Surrogate-model predictions for known or invented materials:

body-centered tetragonal indium, dilute-limit Hf incorporation | ML-r²SCAN | ΔH_sol (elemental solute reference): 0.12 eV
ZrAl2As2 (P63/mmc), neutral Zr vacancy, Zr-rich | ML-r²SCAN | formation energy: 1.79 eV